A fitted model's guesses (not calculations):

Q: What does ML-r²SCAN+rVV10 give for BaSiOxNy glass (Ba:Si = 52:48, O:N = 64:36) (remark: a learned potential made the glass)?
A: The mass density (ρ) is 4.53 g/cm3.

Task: estimate the ML-r²SCAN+rVV10 result for Mg0.92Te0.08O1.08 glass (remark: a learned potential made the glass).
Answer: mass density (ρ) 3.40 g/cm3

Q: What does ML-r²SCAN+rVV10 give for amorphous Sn34Si24In23Zn19 oxide (remark: a learned potential made the glass)?
A: The mass density (ρ) is 5.48 g/cm3.

Task: estimate the ML-r²SCAN+rVV10 result for amorphous Ca52Hf21La19Si8 oxide (remark: a learned potential made the glass).
Answer: mass density (ρ) 5.09 g/cm3

Q: What does ML-r²SCAN+rVV10 give for amorphous Y33Al30Zr20B17 oxide (remark: a learned potential made the glass)?
A: The mass density (ρ) is 4.32 g/cm3.

Task: estimate the ML-r²SCAN+rVV10 result for amorphous Hf16Ga15S69 (remark: a learned potential made the glass).
Answer: mass density (ρ) 4.51 g/cm3

Q: What does ML-r²SCAN+rVV10 give for amorphous K53In25W22 oxide (remark: a learned potential made the glass)?
A: The mass density (ρ) is 4.78 g/cm3.

Task: estimate the ML-r²SCAN+rVV10 result for Hf0.65Y0.35O1.825 glass (remark: a learned potential made the glass).
Answer: mass density (ρ) 8.05 g/cm3

Q: What does ML-r²SCAN+rVV10 give for Ge0.81Ga0.12Sn0.07O1.94 glass (remark: a learned potential made the glass)?
A: The mass density (ρ) is 3.95 g/cm3.

Q: What does ML-r²SCAN+rVV10 give for Ta0.33Te0.17Se0.17S0.33 glass (remark: a learned potential made the glass)?
A: The mass density (ρ) is 7.40 g/cm3.

Q: What does ML-r²SCAN+rVV10 give for Ge0.1As0.53Se0.37 glass (remark: a learned potential made the glass)?
A: The mass density (ρ) is 4.51 g/cm3.

Q: What does ML-r²SCAN+rVV10 give for amorphous Nb61C33Li6 oxide (remark: a learned potential made the glass)?
A: The mass density (ρ) is 3.74 g/cm3.

Q: What does ML-r²SCAN+rVV10 give for Hf0.43Zr0.29Ti0.28O2 glass (remark: a learned potential made the glass)?
A: The mass density (ρ) is 6.86 g/cm3.

Q: What does ML-r²SCAN+rVV10 give for Ga0.1Ca0.08Te0.6Se0.22 glass (remark: a learned potential made the glass)?
A: The mass density (ρ) is 5.26 g/cm3.

Task: estimate the ML-r²SCAN+rVV10 result for amorphous Zr41K30W29 oxide (remark: a learned potential made the glass).
Answer: mass density (ρ) 5.00 g/cm3

Q: What does ML-r²SCAN+rVV10 give for amorphous Sn55Al40Ge5 oxide (remark: a learned potential made the glass)?
A: The mass density (ρ) is 5.44 g/cm3.

Q: What does ML-r2SCAN meta-GGA give for glassy Co0.38Fe0.37Ta0.1B0.15 (remark: a learned potential made the glass)?
A: The mass density (ρ) is 9.40 g/cm3.

Task: estimate the ML-r2SCAN meta-GGA result for glassy Co0.41Fe0.35Hf0.04B0.2 (remark: a learned potential made the glass).
Answer: mass density (ρ) 8.41 g/cm3

Q: What does ML-r2SCAN meta-GGA give for glassy Nb0.7Zr0.11B0.19 (remark: a learned potential made the glass)?
A: The mass density (ρ) is 7.61 g/cm3.

Task: estimate the ML-r²SCAN+rVV10 result for Sc0.82Si0.08Se0.1 glass (remark: a learned potential made the glass).
Answer: mass density (ρ) 3.37 g/cm3

Q: What does ML-r²SCAN+rVV10 give for Si0.58Hf0.35Sr0.07O1.93 glass (remark: a learned potential made the glass)?
A: The mass density (ρ) is 4.68 g/cm3.

Task: estimate the ML-r²SCAN+rVV10 result for Y0.54Ba0.46O1.27 glass (remark: a learned potential made the glass).
Answer: mass density (ρ) 5.20 g/cm3

Q: What does ML-r²SCAN+rVV10 give for Ge0.33As0.57Te0.1 glass (remark: a learned potential made the glass)?
A: The mass density (ρ) is 5.08 g/cm3.

Q: What does ML-r²SCAN+rVV10 give for BYOxNy glass (B:Y = 92:8, O:N = 78:22) (remark: a learned potential made the glass)?
A: The mass density (ρ) is 2.35 g/cm3.

Q: What does ML-r²SCAN+rVV10 give for amorphous Si57B30Li8Ge5 oxide (remark: a learned potential made the glass)?
A: The mass density (ρ) is 2.22 g/cm3.

Q: What does ML-r²SCAN+rVV10 give for amorphous Ta43W35Li22 oxide (remark: a learned potential made the glass)?
A: The mass density (ρ) is 6.20 g/cm3.

Task: estimate the ML-r²SCAN+rVV10 result for amorphous Nb37Zn25Hf24La14 oxide (remark: a learned potential made the glass).
Answer: mass density (ρ) 6.30 g/cm3

Q: What does ML-r²SCAN+rVV10 give for Te0.72Ta0.21Ti0.07O2.105 glass (remark: a learned potential made the glass)?
A: The mass density (ρ) is 5.90 g/cm3.

Task: estimate the ML-r²SCAN+rVV10 result for SrScOxNy glass (Sr:Sc = 76:24, O:N = 80:20) (remark: a learned potential made the glass).
Answer: mass density (ρ) 4.26 g/cm3

Q: What does ML-r²SCAN+rVV10 give for Si0.4Te0.07Se0.53 glass (remark: a learned potential made the glass)?
A: The mass density (ρ) is 3.32 g/cm3.

Task: estimate the ML-r²SCAN+rVV10 result for amorphous Hf58Ge32Si10 oxide (remark: a learned potential made the glass).
Answer: mass density (ρ) 6.93 g/cm3

Q: What does ML-r2SCAN meta-GGA give for Ni0.54Ga0.25S0.21 glass (remark: a learned potential made the glass)?
A: The mass density (ρ) is 7.13 g/cm3.